# Learned estimates of DFT results for materials that may not exist (not calculations)

With ML-DFT (r2SCAN), we obtain for Re8Cr (space group I4/mmm) an interband contribution to ε_2 at 0.75 eV of 54.

Calculations on stannite-type Cu2FeSe4Sn with ML-DFT (r2SCAN) yield a lattice vibrational free energy at 100 K of 20.5 meV atom⁻¹.

With ML-r2SCAN+rVV10, we obtain for Mg3N6Te2 (space group C2/m) a splitting of the top two valence bands of 0.341 eV.

Calculations on a rhombohedral Ba3P2O8(0001)/cubic LiF(100) junction with ML-r2SCAN+rVV10 with HSE06 band edges yield a conduction-band edge of Ba3P2O8 above that of LiF of -1.69 eV.

Calculations on Ni3Hg (space group Cmcm) with ML-DFT (r2SCAN) yield a λ × ρ_0 of 10.0 ×10⁻¹⁶ Ω m².

Calculations on AlCa3Zn (space group Cmcm) with ML-DFT (LDA) yield a magnetization M of 0.001 μ_B/atom.

Calculations on YAg3Sn (space group I4mm) with ML-DFT (r2SCAN) yield a Re(ε) at 633 nm of -5.9.

Calculations on Au4Cd4Si3Y3 (space group Immm) with ML-DFT (r2SCAN) yield an interband contribution to ε_2 at 0.75 eV of 32.2.

With ML-DFT (r2SCAN), we obtain for Ba4NpScCu7S11 (space group P-1) (at 300 K) a frequency below which phonons contribute 50% of κ_L of 32.0 1/cm.

Calculations on FeKLa3Ni3Si5 (space group Pmmm) with ML-DFT (r2SCAN) yield a hyperbolic bandwidth of 0.000 eV.

Calculations on AlMn4Na5 (space group P63mc) with ML-DFT (r2SCAN) yield an imaginary part of the relative permittivity at 633 nm of 9.4.

Calculations on Au3Hf2MgRh4 (space group P-4m2) with ML-DFT (r2SCAN) yield an interband contribution to ε_2 at 0.75 eV of 39.4.

With ML-r2SCAN+U, we obtain for Sr2FeVO6 (space group R3) (at 300 K) a wave-like tunneling share of κ_L in percent of 25.3.

With ML-DFT (r2SCAN), we obtain for neutral V_Te in Nb2Te (space group C2/m) (under tellurium-rich conditions) a formation energy of the unrelaxed defect of 3.33 eV.

With ML-r2SCAN+rVV10, we obtain for K2Pd2USe4 (space group C2/m) a C_abs/V of a small sphere in water (400–700 nm) of 11.5 μm²/μm³.

Calculations on HoCuS2 (space group Pnma) with ML-DFT (r2SCAN) yield a highest infrared-active longitudinal optical mode frequency of 357 1/cm.

Calculations on Mn_Pd in La2O5Pd2 (space group P42/m) (growth conditions giving the lowest defect formation energy) with ML-r2SCAN with HSE06 band edges (remark: further charges may be stable) yield a formation energy (charge +2, Fermi level at VBM) of -0.53 eV.

With ML-DFT (r2SCAN), we obtain for RhNb3S6 (space group P6322) an interband contribution to ε_2 at 5 eV of 10.1.

Calculations on Al2Mg2Se5 (space group P-3m1) with ML-r2SCAN+rVV10 yield a lattice vibrational free energy at 50 K of 35.8 meV atom⁻¹.

Calculations on Ca3Mg6Nb10In5 (space group Pmmn) with ML-DFT (r2SCAN) yield a DOS at the Fermi level of 0.66 per eV per atom.

Calculations on MoO4PbSb (space group P212121) with ML-r2SCAN+U yield a magnon bandwidth of 32 meV.

With ML-r2SCAN+U, we obtain for Lu3O6Tl (space group R-3m) a tensile modulus of 153 GPa.

Calculations on Cr(110)/Sb2O3(100) with ML-r2SCAN+rVV10 (remark: this method failed a lab check) yield a work of adhesion (limited to the metal's work of cohesion) of 0.96 J m⁻².

Calculations on Ac2Rb5S10Y3 (space group P-1) with ML-DFT (r2SCAN) yield a hole effective mass along [001] of 5.1 mₑ.

Calculations on ordered Bi2Se1.5S1.5 (space group Pmc21) with ML-r2SCAN and r2SCAN+rVV10 yield a highest infrared-active longitudinal optical mode frequency of 277 1/cm.

Calculations on AlInRu9Si2Sn6Zr2 (space group R3m) with ML-DFT (r2SCAN) yield a (ρλ)_max (worst transport axis) of 58 ×10⁻¹⁶ Ω m².

With ML-r2SCAN+rVV10 and r2SCAN, we obtain for ThCl4 (space group P2/c) an electron Fröhlich parameter α_e of 10.4.

Calculations on BiGa4InSSe6 (space group P21/c) with ML-DFT (r2SCAN) yield a largest frequency gap in the phonon band structure of 29 1/cm.

Calculations on V(110)/IrO2(100) with ML-r2SCAN+rVV10 (remark: this method failed a lab check) yield a work of adhesion (limited to the metal's work of cohesion) of 5.6 J m⁻².

Calculations on Ag3LaS3 (space group R-3) with ML-DFT (r2SCAN) yield a glass limit of κ_lat of 0.519 W m-1 K-1.

With ML-DFT (r2SCAN), we obtain for Sc4Cu2ZnGa (space group R-3m) an average sound speed v_avg of 3.31 km/s.

Calculations on Br3CeH (space group C2/m) with ML-r2SCAN + SOC yield a linear spin-splitting coefficient of the conduction band of 0.0000 eV Å.